A fitted model's guesses for known or invented materials:

Q: What does ML-r2SCAN give for Sr4HfGeO8 in I4_1/acd, #142?
A: The direction-averaged coefficient of linear thermal expansion (CLTE) at 300 K is 9.8 ×10⁻⁶ K⁻¹.

Q: What does ML-r2SCAN give for Hf6FeP2 in P-62m, #189?
A: The direction-averaged coefficient of linear thermal expansion (CLTE) at 300 K is 8.2 ×10⁻⁶ K⁻¹.

Q: What does ML-r2SCAN+rVV10 give for ScAgTeSe in Fd-3m, #227?
A: The direction-averaged coefficient of linear thermal expansion (CLTE) at 300 K is 15.0 ×10⁻⁶ K⁻¹.

Q: What does ML-r2SCAN, quasi-harmonic to first order give for YCu2 in Imma, #74?
A: The average linear CTE at 300 K (r2SCAN) is 15.0 ×10⁻⁶ K⁻¹.